Estimated by a model fitted to DFT

## zircon-type hafnium orthosilicate, Mo diffusing interstitially, 3+ charge state
ML-r2SCAN results
migration barrier: 0.88 eV

## anatase titania, Fe diffusing interstitially, 4+ charge state
ML-r2SCAN results
migration barrier: 0.93 eV